1. Mn2IrSn [No. 44], Ir–Mn antisite pair, charge: 0: ML-DFT (r2SCAN) E_f (close antisite pair) 0.56 eV
2. Er2LuNi3Sn3 [P-62m], Ni and Sn on each other's sites, charge: 0: ML-DFT (r2SCAN) E_f (close antisite pair) 2.04 eV
3. La6TeO12 [No. 161], La–Te antisite pair, charge: 0: ML-r²SCAN+U E_f (close antisite pair) 2.48 eV
4. Zr14S5 [No. 62], Zr–S antisite pair, charge: 0: ML-DFT (r2SCAN) E_f (close antisite pair) 2.68 eV
5. HfMg2C2 [No. 164], Mg–Hf antisite pair, charge: 0: ML-DFT (r2SCAN) E_f (close antisite pair) 2.10 eV
6. Ti2PbSi3 [No. 59], Pb–Si antisite pair, charge: 0: ML-DFT (r2SCAN) E_f (close antisite pair) 1.63 eV
7. GaPO4 [No. 152], P–Ga antisite pair, charge: 0: ML-DFT (r2SCAN) E_f (close antisite pair) 2.98 eV
8. Pd2Hg3 [No. 139], Pd–Hg antisite pair, charge: 0: ML-DFT (r2SCAN) E_f (close antisite pair) 0.74 eV
9. LuTaO4 [P21/c], Lu and Ta on each other's sites, charge: 0: ML-DFT (r2SCAN) E_f (close antisite pair) 1.70 eV
10. Na3VO3Se [R3c], Se and Na on each other's sites, charge: 0: ML-DFT (r2SCAN) E_f (close antisite pair) 3.52 eV
11. Zr2Cr2Cu3 [C2/m], Cr and Zr on each other's sites, charge: 0: ML-DFT (r2SCAN) E_f (close antisite pair) 1.14 eV
12. ZnC4N6 [Pnma], C and N on each other's sites, charge: 0: ML-r²SCAN+rVV10 E_f (close antisite pair) 2.12 eV